Machine-learning estimates, not calculations

Ca4Sb2O (001) on top of monoclinic HfO2 (11-1) by ML-predicted r2SCAN+rVV10 -> work of separation (WoS) 0.69 J m⁻²
MgAl2Se4 (0001) on top of CuInO2 (01-12) by ML-predicted r2SCAN+rVV10 -> work of separation (WoS) 0.4 J m⁻²
NdAlO3 (10-14) on top of LiB3O5 (100) by ML-predicted r2SCAN+rVV10 -> work of separation (WoS) 1.92 J m⁻²
Na (110)/rutile-structured TiO2 (110) by ML-predicted r2SCAN+rVV10 (remark: this method failed a lab check: a work of adhesion's change between two substrates) -> interfacial cleavage energy 1.61 J m⁻²